ML-r²SCAN gives amorphous SiO₂/HfO₂ with a mixed-oxide dipole layer (50% Ge, 50% W, 3.6×10¹⁴ cations/cm²) (remark: a learned potential made the glass; this method failed a lab check; the HfO2 is largely crystalline) a threshold voltage shift of -0.198 V. ML-r²SCAN predicts that amorphous SiO2/HfO2 with an oxide layer of 75% P and 25% Nb (remark: a learned potential made the glass; this method failed a lab check; the HfO2 is largely crystalline) has a threshold voltage shift of -0.473 V. ML-r²SCAN gives SiO₂/HfO₂ (amorphous, oxide dipole layer with Tb/Co = 75/25) (remark: a learned potential made the glass; this method failed a lab check; the HfO2 is largely crystalline) a threshold voltage shift of -0.408 V. ML-r²SCAN gives SiO₂/HfO₂ (amorphous, oxide dipole layer with W/Ta = 75/25) (remark: a learned potential made the glass; this method failed a lab check; the HfO2 is largely crystalline) a threshold voltage shift of -0.216 V. ML-r²SCAN gives amorphous SiO2/HfO2 with an oxide layer of 50% Ta and 50% Na, at 10.9×10¹⁴ cations/cm² (remark: a learned potential made the glass; this method failed a lab check; the HfO2 is largely crystalline) a threshold voltage shift of -0.989 V. ML-r²SCAN predicts that SiO₂/HfO₂ (amorphous, oxide dipole layer with Mg/Nd = 50/50) (remark: a learned potential made the glass; this method failed a lab check; the HfO2 is largely crystalline) has a threshold voltage shift of -0.476 V. ML-r²SCAN predicts that SiO₂/HfO₂ (amorphous, oxide dipole layer with Nb/Ga = 75/25) (remark: a learned potential made the glass; this method failed a lab check; the HfO2 is largely crystalline) has a threshold voltage shift of -0.093 V. ML-r²SCAN gives amorphous SiO2/HfO2 with an oxide layer of 75% B and 25% Y (remark: a learned potential made the glass; this method failed a lab check; the HfO2 is largely crystalline) a threshold voltage shift of -0.229 V. ML-r²SCAN predicts that SiO₂/HfO₂ (amorphous, oxide dipole layer with Ag/P = 75/25) (remark: a learned potential made the glass; this method failed a lab check; the HfO2 is largely crystalline) has a threshold voltage shift of -0.903 V. ML-r²SCAN predicts that SiO₂/HfO₂ (amorphous, oxide dipole layer with Sn/Ta = 50/50) (remark: a learned potential made the glass; this method failed a lab check; the HfO2 is largely crystalline) has a threshold voltage shift of -0.168 V. ML-r²SCAN predicts that SmO_x-inserted amorphous SiO₂/HfO₂ at a cation dose of 3.6×10¹⁴ cm⁻² (remark: a learned potential made the glass; this method failed a lab check; the HfO2 is largely crystalline) has a threshold voltage shift of -0.492 V. ML-r²SCAN predicts that SiO₂/HfO₂ (amorphous, oxide dipole layer with Yb/Ca = 75/25) (remark: a learned potential made the glass; this method failed a lab check; the HfO2 is largely crystalline) has a threshold voltage shift of -0.439 V. ML-r²SCAN gives SiO₂/HfO₂ (amorphous, oxide dipole layer with Tm/C = 75/25) (remark: a learned potential made the glass; this method failed a lab check; the HfO2 is largely crystalline) a threshold voltage shift of -0.292 V. ML-r²SCAN gives SiO₂/HfO₂ (amorphous, oxide dipole layer with Gd/Pb = 75/25) (remark: a learned potential made the glass; this method failed a lab check; the HfO2 is largely crystalline) a threshold voltage shift of -0.594 V. ML-r²SCAN gives amorphous SiO2/HfO2 with an oxide layer of 75% Be and 25% B (remark: a learned potential made the glass; this method failed a lab check; the HfO2 is largely crystalline) a threshold voltage shift of 0.077 V. ML-r²SCAN gives SiO₂/HfO₂ (amorphous, oxide dipole layer with Ti/Tb = 75/25) (remark: a learned potential made the glass; this method failed a lab check; the HfO2 is largely crystalline) a threshold voltage shift of -0.130 V. ML-r²SCAN predicts that BiO_x-inserted amorphous SiO₂/HfO₂ at a cation dose of 3.6×10¹⁴ cm⁻² (remark: a learned potential made the glass; this method failed a lab check; the HfO2 is largely crystalline) has a threshold voltage shift of -0.719 V. ML-r²SCAN predicts that SiO₂/HfO₂ (amorphous, oxide dipole layer with Ce/La = 50/50) (remark: a learned potential made the glass; this method failed a lab check; the HfO2 is largely crystalline) has a threshold voltage shift of -0.541 V. ML-r²SCAN gives SiO₂/HfO₂ (amorphous, oxide dipole layer with Ge/Ba = 75/25) (remark: a learned potential made the glass; this method failed a lab check; the HfO2 is largely crystalline) a threshold voltage shift of -0.517 V. ML-r²SCAN gives SiO₂/HfO₂ (amorphous, oxide dipole layer with Eu/Sr = 75/25) (remark: a learned potential made the glass; this method failed a lab check; the HfO2 is largely crystalline) a threshold voltage shift of -0.622 V. ML-r²SCAN predicts that SiO₂/HfO₂ (amorphous, oxide dipole layer with Ge/Ag = 75/25) (remark: a learned potential made the glass; this method failed a lab check; the HfO2 is largely crystalline) has a threshold voltage shift of -0.489 V. ML-r²SCAN predicts that SiO₂/HfO₂ (amorphous, oxide dipole layer with Mo/W = 75/25) (remark: a learned potential made the glass; this method failed a lab check; the HfO2 is largely crystalline) has a threshold voltage shift of -0.223 V. ML-r²SCAN predicts that amorphous SiO2/HfO2 with an oxide layer of 75% Sr and 25% Ga (remark: a learned potential made the glass; this method failed a lab check; the HfO2 is largely crystalline) has a threshold voltage shift of -0.889 V.